Estimated by a model fitted to DFT

P42/mnm ZnSb2O6(100) on Pm-3m Ca3SnO(110) by ML-estimated r²SCAN+rVV10 => work of separation W$_{sep}$ 2.34 J/m²
Mo$_3$Si(100) [Pm$\bar{3}$n]/Sr$_2$Si(100) [Pnma] by ML-estimated r²SCAN+rVV10 (remark: this method failed a lab check: work of separation) => work of separation W$_{sep}$ 1.94 J/m²
Zn(0001) deposited on corundum-structured In$_2$O$_3$(01$\bar{1}$2) by ML-estimated r²SCAN+rVV10 (remark: this method failed a lab check: a work of adhesion's change between two substrates) => work of separation W$_{sep}$ 1.2 J/m²
LaAlO$_3$(10$\bar{1}$4) [R$\bar{3}$c]/GeTe(11$\bar{2}$0) [R3m] by ML-estimated r²SCAN+rVV10 => work of separation W$_{sep}$ 0.78 J/m²
Fm-3m Pt(110) on I4/mcm TlInTe2(110) by ML-estimated r²SCAN+rVV10 (remark: this method failed a lab check: work of separation) => work of separation W$_{sep}$ 2.49 J/m²
I-4 Zr3Te(110) on Fm-3m Al(110) by ML-estimated r²SCAN+rVV10 => work of separation W$_{sep}$ 3.9 J/m²
Cmcm CaAg(001) on P42/mnm NiF2(100) by ML-estimated r²SCAN+rVV10 (remark: this method failed a lab check: work of separation) => work of separation W$_{sep}$ 0.82 J/m²
Fe(110) [Im$\bar{3}$m]/KMgH$_3$(110) [Pm$\bar{3}$m] by ML-estimated r²SCAN+rVV10 (remark: this method failed a lab check: work of separation) => work of separation W$_{sep}$ 1.79 J/m²
Pm-3m PrCd(110) on Immm Na2PtO2(011) by ML-estimated r²SCAN+rVV10 (remark: this method failed a lab check: work of separation) => work of separation W$_{sep}$ 1.2 J/m²
Fm-3m MgO(100) on P63/mmc SrCuAs(10-10) by ML-estimated r²SCAN+rVV10 => work of separation W$_{sep}$ 0.65 J/m²
I4/mmm TaNi2(001) on P4/nmm CaHBr(001) by ML-estimated r²SCAN+rVV10 (remark: this method failed a lab check: work of separation) => work of separation W$_{sep}$ 0.36 J/m²
MgB$_2$(10$\bar{1}$0) [P6/mmm]/BAs(110) [F$\bar{4}$3m] by ML-estimated r²SCAN+rVV10 (remark: this method failed a lab check: work of separation) => work of separation W$_{sep}$ 2.11 J/m²
MgB$_2$(0001) [P6/mmm]/TaTe$_2$(20$\bar{1}$) [C2/m] by ML-estimated r²SCAN+rVV10 => work of separation W$_{sep}$ 0.88 J/m²
FePt(101) [P4/mmm]/Mo$_3$Si(111) [Pm$\bar{3}$n] by ML-estimated r²SCAN+rVV10 => work of separation W$_{sep}$ 3.95 J/m²
GeSe(100) [Pnma]/BaCu$_4$S$_3$(011) [Cmcm] by ML-estimated r²SCAN+rVV10 => work of separation W$_{sep}$ 0.58 J/m²
TaN(100) [Fm$\bar{3}$m]/Ba$_2$ZnAs$_2$(010) [Ibam] by ML-estimated r²SCAN+rVV10 (remark: this method failed a lab check: work of separation) => work of separation W$_{sep}$ 0.86 J/m²
LaYO$_3$(001) [Pnma]/Na$_3$OCl(110) [Pm$\bar{3}$m] by ML-estimated r²SCAN+rVV10 => work of separation W$_{sep}$ 1.24 J/m²
Ir$_3$Si(101) [I4/mcm]/Pd$_3$Te$_2$(010) [Cmcm] by ML-estimated r²SCAN+rVV10 => work of separation W$_{sep}$ 2.61 J/m²
Pt$_3$Si(11$\bar{1}$) [C2/m]/RhSi(111) [P2$_1$3] by ML-estimated r²SCAN+rVV10 => work of separation W$_{sep}$ 3.6 J/m²
Fm-3m Co2MnAl(100) on Pm-3m CuAu3(100) by ML-estimated r²SCAN+rVV10 => work of separation W$_{sep}$ 4.03 J/m²
LaCuO$_3$(01$\bar{1}$2) [R$\bar{3}$c]/HoTl(110) [Pm$\bar{3}$m] by ML-estimated r²SCAN+rVV10 => work of separation W$_{sep}$ 5.66 J/m²
RuAl(110) [Pm$\bar{3}$m]/ZnGa$_2$O$_4$(110) [Fd$\bar{3}$m] by ML-estimated r²SCAN+rVV10 (remark: this method failed a lab check: work of separation) => work of separation W$_{sep}$ 1.75 J/m²
Sc$_5$Ge$_3$(10$\bar{1}$0) [P6$_3$/mcm]/YSi$_2$(10$\bar{1}$0) [P6/mmm] by ML-estimated r²SCAN+rVV10 => work of separation W$_{sep}$ 2.48 J/m²
Rh(100) [Fm$\bar{3}$m]/BaSnO$_3$(100) [Pm$\bar{3}$m] by ML-estimated r²SCAN+rVV10 (remark: this method failed a lab check: work of separation) => work of separation W$_{sep}$ 2.34 J/m²
TaS$_2$(0001) [P6$_3$/mmc]/TlBr(100) [Pm$\bar{3}$m] by ML-estimated r²SCAN+rVV10 (remark: this method failed a lab check: work of separation) => work of separation W$_{sep}$ 0.3 J/m²
Pm-3n Nb3Sn(111) on Fm-3m BaF2(111) by ML-estimated r²SCAN+rVV10 (remark: this method failed a lab check: work of separation) => work of separation W$_{sep}$ 1.31 J/m²
Ru$_4$Si$_3$(001) [Pnma]/CaCO$_3$(10$\bar{1}$1) [R$\bar{3}$c] by ML-estimated r²SCAN+rVV10 (remark: this method failed a lab check: work of separation) => work of separation W$_{sep}$ 0.77 J/m²
P4/mmm CoPt(001) on Cmcm YGe(001) by ML-estimated r²SCAN+rVV10 => work of separation W$_{sep}$ 3.32 J/m²
Pm-3m HoHg(100) on R3m KBrO3(11-20) by ML-estimated r²SCAN+rVV10 (remark: this method failed a lab check: work of separation) => work of separation W$_{sep}$ 5.46 J/m²
CuSe$_2$(101) [Pnnm]/PdAs$_2$(100) [Pa$\bar{3}$] by ML-estimated r²SCAN+rVV10 => work of separation W$_{sep}$ 0.9 J/m²
W$_2$B(211) [I4/mcm]/BaSnO$_3$(110) [Pm$\bar{3}$m] by ML-estimated r²SCAN+rVV10 (remark: this method failed a lab check: work of separation) => work of separation W$_{sep}$ 2.82 J/m²
Im-3m Fe(100) on R-3m Ge4As2Te7(0001) by ML-estimated r²SCAN+rVV10 (remark: this method failed a lab check: work of separation) => work of separation W$_{sep}$ 2.04 J/m²